Approximate values from a learned model (not first-principles results).

ScPd3(111)/Ca2Ge(100) by ML-r2SCAN+rVV10 with HSE06 band edges (remark: this method failed a lab check) -> Schottky barrier to the conduction band 0.39 eV
ZrRh3(110)/AlN(11-20), lattice match 2 by ML-r2SCAN+rVV10 with HSE06 band edges (remark: this method failed a lab check) -> Schottky barrier to the conduction band 3.04 eV
TaN(10-10) (P-6m2)/SiO2(001) (P4_12_12) by ML-r2SCAN+rVV10 with HSE06 band edges (remark: this method failed a lab check) -> Schottky barrier to the conduction band 3.69 eV
PrH2(111)/Ag2O3(010) by ML-r2SCAN+rVV10 with HSE06 band edges (remark: this method failed a lab check; 4f levels left out) -> Schottky barrier to the conduction band 0.33 eV